Machine-learning estimates, not calculations

We ran surrogate r²SCAN+rVV10 on P42/m PdS(110) on Fm-3m Ar(100) and found that its work of separation (WoS) is 0.14 J m-2. When B27-TiB (101) on bcc Na (110) is calculated with surrogate r²SCAN+rVV10, the work of separation (WoS) is 1.42 J m-2. When fcc Pt (100) on palmierite-type Ba3P2O8 (0001) is calculated with surrogate r²SCAN+rVV10 (remark: this method failed a lab check: work of separation), the work of separation (WoS) is 0.53 J m-2. We ran surrogate r²SCAN+rVV10 on Amm2 KNbO3(100) on P63/mmc InGaO3(0001) and found that its work of separation (WoS) is 1.62 J m-2. We ran surrogate r²SCAN+rVV10 on cubic Co2MnSi (111) on A-type Nd2O3 (0001) (remark: this method failed a lab check: work of separation) and found that its work of separation (WoS) is 2.3 J m-2. We ran surrogate r²SCAN+rVV10 on rhombohedral RbTbS2 (10-14) on hexagonal SrIn2P2 (10-10) and found that its work of separation (WoS) is 0.62 J m-2. We ran surrogate r²SCAN+rVV10 on orthorhombic ThSe2 (101) on rhombohedral InGaZnO4 (11-20) and found that its work of separation (WoS) is 0.99 J m-2. When cubic AuZn (110) on tetragonal Ni3P (101) is calculated with surrogate r²SCAN+rVV10, the work of separation (WoS) is 2.73 J m-2. When hexagonal Y5Ge3 (0001) on trigonal V6C5 (0001) is calculated with surrogate r²SCAN+rVV10, the work of separation (WoS) is 3.47 J m-2. When tetragonal Nb4O5 (100) on cubic PbS (110) is calculated with surrogate r²SCAN+rVV10 (remark: this method failed a lab check: work of separation), the work of separation (WoS) is 1.89 J m-2. We ran surrogate r²SCAN+rVV10 on hexagonal MoC (10-10) on cubic In2O3 (110) (remark: this method failed a lab check: work of separation) and found that its work of separation (WoS) is 1.96 J m-2. When Ni (001) on Si-ended A15-structured V3Si (111) is calculated with surrogate r²SCAN+rVV10 (remark: this method has passed no lab check, and failed one on pairs that react), the interfacial cleavage energy is 4.59 J m-2. We ran surrogate r²SCAN+rVV10 on C15 MgCu2 (110) on tetragonal AlInP2 (100) [zincblende (110)] (remark: this method failed a lab check: work of separation) and found that its work of separation (WoS) is 1.84 J m-2. When trigonal MgCl2 (0001) on trigonal GaPO4 (0001) is calculated with surrogate r²SCAN+rVV10, the work of separation (WoS) is 0.18 J m-2. When monoclinic Nb6C5 (11-1) on cubic TiC (100) is calculated with surrogate r²SCAN+rVV10, the work of separation (WoS) is 3.04 J m-2. When tetragonal Ta3B2 (111) on fcc Th (100) is calculated with surrogate r²SCAN+rVV10, the work of separation (WoS) is 3.55 J m-2.